# Predictions of a model fitted to DFT (not simulated directly)

NaAuS2 (space group I4122) was studied in ML-r2SCAN shifted to the HSE06 gap, where its α_direct at λ = 589 nm equals 0.1 per μm.
MgH4Si4O6 (space group I222) was studied in ML-r2SCAN shifted to the HSE06 gap, where its α_direct at λ = 589 nm equals 0.0 per μm.
Cu2P2O7 (space group C2) was studied in ML-r2SCAN shifted to the HSE06 gap, where its α_direct at λ = 589 nm equals 0.0 per μm.
Within ML-r2SCAN shifted to the HSE06 gap, Cs2AgPu3O12 (space group R-3m) is found to have an α_direct at λ = 589 nm of 0.2 per μm.
Within ML-r2SCAN+U+rVV10 shifted to the HSE06 gap, NiAsNO5 (space group Pmn21, #31) is found to have an α_direct at λ = 589 nm of 0.0 per μm.
Within ML-r2SCAN+rVV10 shifted to the HSE06 gap, (NO)(ClOF4) (space group Pnma, #62) is found to have an α_direct at λ = 589 nm of 0.0 per μm.
Within ML-r2SCAN shifted to the HSE06 gap, Li6PbO5 (space group I4mm) is found to have an α_direct at λ = 589 nm of 0.0 per μm.
Al3H25C29Br10N6 (space group P212121, #19) was studied in ML-r2SCAN+rVV10 shifted to the HSE06 gap, where its α_direct at λ = 589 nm equals 0.0 per μm.
Sr8As5Br (space group I-4, #82) was studied in ML-r2SCAN+rVV10 shifted to the HSE06 gap, where its α_direct at λ = 589 nm equals 1.6 per μm.
ordered K2.75Li0.25MnO4 (space group I-42m, #121) was studied in ML-r2SCAN+U shifted to the HSE06 gap, where its α_direct at λ = 589 nm equals 0.0 per μm.
Within ML-r2SCAN shifted to the HSE06 gap + SOC, AgSb4F13 (space group I-4) is found to have an α_direct at λ = 589 nm of 0.0 per μm.
Within ML-r2SCAN shifted to the HSE06 gap, K2ZrH6 (space group P-62m, #189) is found to have an α_direct at λ = 589 nm of 0.0 per μm.
Tl2AgSbCl6 (space group C2/m, #12) was studied in ML-r2SCAN+U+rVV10 shifted to the HSE06 gap, where its α_direct at λ = 589 nm equals 0.0 per μm.
Cs2HgCuF6 (space group Fm-3m, #225) was studied in ML-r2SCAN shifted to the HSE06 gap + SOC, where its α_direct at λ = 589 nm equals 0.0 per μm.
Hg7Ge6Br4 (space group P21/c, #14) was studied in ML-r2SCAN shifted to the HSE06 gap, where its α_direct at λ = 589 nm equals 13.1 per μm.
C10H8Cl2HgN2Se2 (space group C2/c, #15) was studied in ML-r2SCAN+rVV10 shifted to the HSE06 gap, where its α_direct at λ = 589 nm equals 0.0 per μm.
Within ML-r2SCAN+rVV10 shifted to the HSE06 gap, CH6SnI3N3 (space group P21/c, #14) is found to have an α_direct at λ = 589 nm of 0.0 per μm.
ordered CsSrSb0.5P0.5 (space group P4mm, #99) was studied in ML-r2SCAN+rVV10 shifted to the HSE06 gap, where its α_direct at λ = 589 nm equals 0.3 per μm.
Within ML-r2SCAN+U shifted to the HSE06 gap, SrBCrO4 (space group I4mm) is found to have an α_direct at λ = 589 nm of 0.0 per μm.
CsAgZrBr6 (space group P-31c, #163) was studied in ML-r2SCAN+rVV10 shifted to the HSE06 gap, where its α_direct at λ = 589 nm equals 0.0 per μm.
Within ML-r2SCAN shifted to the HSE06 gap, PdZr2S4 (space group Cm, #8) is found to have an α_direct at λ = 589 nm of 26.7 per μm.
Ca2AmInO6 (space group P21/c) was studied in ML-r2SCAN shifted to the HSE06 gap, where its α_direct at λ = 589 nm equals 0.0 per μm.
Within ML-r2SCAN shifted to the HSE06 gap, B3 silver bromide is found to have an α_direct at λ = 589 nm of 0.0 per μm.
Sr7CaMn3Ti5O24 (space group Cm) was studied in ML-r2SCAN+U shifted to the HSE06 gap, where its α_direct at λ = 589 nm equals 0.0 per μm.